Learned estimates of DFT results for real and hypothetical materials (not calculations).

compound & symmetry & case & functional & defect formation enthalpy ΔH$_f$ [eV] \\
\hline
Y$_2$Pd$_2$Si$_3$ & Cmcm & neutral V$_{Si}$, Si-rich & ML-r2SCAN meta-GGA & 1.89 \\